Calculated results with some random noise added

Calculations on C on Si's site next to interstitial K in alpha-quartz SiO2 [P3221] with approximate HSE06 yield a binding energy in the neutral charge state of 2.6 eV. With approximate HSE06, we obtain for the C_N substitutional defect in the first coordination shell of substitutional Sc on the Al site in wurtzite AlN a thermodynamic charge transition level (0/-1) from the valence band of 1.96 eV. With approximate HSE06, we obtain for N on C's site next to S on C's site in C [Fd-3m] (remark: N_C–S_C(-1) has rearranged away from the named sites) a transition level above valence band (+1/-1) of 4.12 eV. With approximate HSE06, we obtain for the nearest-neighbour pair of Mg occupying one Hf site and C on the O sublattice in polar orthorhombic HfO2 [Pca21] a ε(+2/+1) referenced to the valence band edge of 3.85 eV. With approximate r2SCAN, we obtain for N atom at an interstitial site [+3] in Sc2O3 [Ia-3] (bixbyite) a rate-limiting migration barrier (in all three dimensions) of 0.51 eV. Calculations on the F_O substitutional defect paired with C substituting for O at nearest-neighbour distance in monoclinic ZrO2 with approximate HSE06 yield a location of ε(+5/-1) above the valence band edge of 2.63 eV. With approximate HSE06, we obtain for the 0 state of the Ar interstitial in Y3Al5O12 (garnet) (remark: In r2SCAN a form with the displaced host atom further from the guest, or the host further rearranged, lies up to 0.5 eV below the lowest compact form) a diffusion barrier (in all three dimensions) of 0.73 eV. Calculations on a vacancy left by a missing Ga atom immediately neighbouring one Ca atom in place of a host Ga atom in β-Ga2O3 with approximate HSE06 (remark: Ca_Ga–v_Ga can rearrange into a lower defect; v_Ga can rearrange into a lower defect) yield an energy gain upon Ca_Ga(-1) + v_Ga(0) → Ca_Ga–v_Ga(-1) of 1.31 eV. Calculations on interstitial C next to interstitial O in 4H-SiC [P63mc] with approximate HSE06 yield a fixed-charge binding energy for C_i(+1) + O_i(0) → C_i–O_i(+1) of 2.5 eV. Calculations on Al on Hf's site next to N on O's site in HfZrO4 [Pc] (an ordered alloy) with approximate HSE06 yield an energy of the +3/+1 transition above the valence band top of 2.21 eV. With approximate HSE06, we obtain for the 1NN complex of Ge substituting for La with one Zr atom in place of a host La atom in A-type La2O3 an energy gain upon Ge_La(+1) + Zr_La(+1) → Ge_La–Zr_La(+2) of 0.16 eV. With approximate HSE06, we obtain for the S_P-Sn_In complex in zinc-blende InP [F-43m] a binding energy (positive if they attract) (between neutral defects) of -0.49 eV. Calculations on the interstitial Co atom in the 0 charge state in WS2 [P63/mmc] (bulk 2H, unpaired electrons: 1) with approximate HSE06 yield a long-range migration barrier (within the (0 0 1) plane) of 1.04 eV. Calculations on In on Si's site next to Zn on Si's site in diamond cubic Si [Fd-3m] with approximate HSE06 yield a binding energy (positive if they attract) (In_Si(-1) + Zn_Si(0) → In_Si–Zn_Si(-1)) of 1.52 eV. Calculations on N on P's site next to N on P's site in zinc-blende GaP [F-43m] with approximate HSE06 yield a ε(0/-1) − E_V of 2.08 eV. Calculations on C on O moving with a neighbouring V_O in charge state 0 in TiO2 [P42/mnm] (rutile) with approximate HSE06 (remark: The test that the top is a first-order saddle didn't settle) yield a hopping barrier for long-range diffusion (in all three dimensions) of 1.18 eV. Calculations on substitutional B on the Ga site as a nearest neighbour of In occupying one Ga site in wurtzite GaN with approximate HSE06 yield a neutral-state association energy of -0.17 eV. Calculations on a nearest-neighbor pair of a Mg_Al substitution and La replacing an Al atom in α-Al2O3 with approximate HSE06 (remark: the host may rearrange around La_Al–Mg_Al(+1)) yield a location of ε(+1/0) above the valence band edge of 0.66 eV. Calculations on the F interstitial [-1] in wurtzite ZnO with approximate HSE06 yield an activation energy for migration (within the (0 0 1) plane) of 0.86 eV. With approximate HSE06, we obtain for Zn on Sn's site next to interstitial H in rutile SnO2 a binding energy (positive if they attract) (Zn_Sn(-1) + H_i(+1) → Zn_Sn–H_i(0)) of 1.16 eV. With approximate HSE06, we obtain for O-site S with an adjacent O vacancy in the +2 charge state in LaAlO3 [R-3c] (rhombohedral) a long-range migration barrier (in all three dimensions) of 0.96 eV. With approximate HSE06, we obtain for Se at a site normally held by As immediately neighbouring substitutional Zn on the Ga site in cubic GaAs a binding energy for E_F pinned at the conduction band's bottom of 0.34 eV. Calculations on Sn_i carrying total charge +4 in In2O3 (bixbyite) with approximate HSE06 (remark: In r2SCAN a form with the displaced host atom further from the guest, or the host further rearranged, lies up to 0.9 eV below the lowest compact form; The r2SCAN search in 320 sites also met a path whose top is at only about 1.4 eV; The lowest form's or the saddle's largest moves, in the smaller cell and then in HSE06, add up to over 0.8 Å, so HSE06's value is less sure) yield a hopping barrier for long-range diffusion (in all three dimensions) of 1.36 eV. With approximate r2SCAN, we obtain for vacancy-assisted Fe on Al sites (with V_Al) [-3] in AlAs (zinc-blende, unpaired electrons: 5) a migration energy (in all three dimensions) of 1.61 eV.